Q: What does ML-r2SCAN+rVV10 with HSE06 band edges give for Fm-3m RbF(100) on R-3m Ba2PCl(10-14)?
A: The Ec(RbF) - Ec(Ba2PCl) is 0.38 eV.

Task: estimate the ML-r2SCAN+rVV10 with HSE06 band edges result for I41/a CaWO4(001) on F-43m YPtSb(110).
Answer: Ec(CaWO4) - Ec(YPtSb) 0.08 eV

Q: What does ML-r2SCAN+rVV10 with HSE06 band edges give for R-3m GeSb2Te4(0001) on Pm-3m RbHgF3(100)?
A: The Ec(GeSb2Te4) - Ec(RbHgF3) is -0.84 eV.

Q: What does ML-r2SCAN+rVV10 with HSE06 band edges give for Pa-3 PtAs2(100) on P63/mmc WS2(0001)?
A: The Ec(PtAs2) - Ec(WS2) is -0.79 eV.